compound	symmetry	method	daylight transmittance of a 10 nm film [%]
orthorhombic MnTe8Pt2Rh	Imm2	ML-r2SCAN+rVV10	21.3
PdY3	Pmmn	ML-r2SCAN	31.0
Pd4BaAu3	I4/mmm	ML-r2SCAN	29.0
monoclinic Sc2Ga3TeS7	Cm	ML-r2SCAN+rVV10	81.6
TaRhTe2	P2/c	ML-r2SCAN	30.0
Pr2AgGe2Ni	R-3m	ML-r2SCAN	37.9
tetragonal Zr4CoZn	P4/mcc	ML-r2SCAN	23.5
Y6Si2O2N	P31m	ML-r2SCAN	38.8
tetragonal LaYZn16Pt4Rh4	P-4m2	ML-r2SCAN	26.5
La5AuC3S	R3m	ML-r2SCAN+rVV10	36.3
orthorhombic TiTaRhPt	Pmmm	ML-r2SCAN	17.2
tetragonal La2Zn4ONi3	P-4m2	ML-r2SCAN	25.9
tetragonal ordered SrPd3In0.5Al0.5	P-4m2	ML-r2SCAN	27.5
tetragonal LaPdGa6	P4/mmm	ML-r2SCAN	18.4
tetragonal CaFe2Sb2	I4/mmm	ML-r2SCAN	28.7
orthorhombic TiRhAl	Pnma	ML-r2SCAN	20.5
NbNi2Al3	P4/mmm	ML-r2SCAN	27.2
tetragonal VNiPt6	I4/mmm	ML-r2SCAN	12.2
tetragonal V5Ga2Si	I4/mcm	ML-r2SCAN	20.2
triclinic ordered Al0.5In0.5Cu3	P-1	ML-r2SCAN	37.0
trigonal PtZr2Rh3	P-3m1	ML-r2SCAN	20.2
tetragonal LaTiRh	P4/nmm	ML-r2SCAN	24.6
orthorhombic CaCoZn	Imma	ML-r2SCAN	26.8
Sr3LaZn4	P4/mmm	ML-r2SCAN	33.9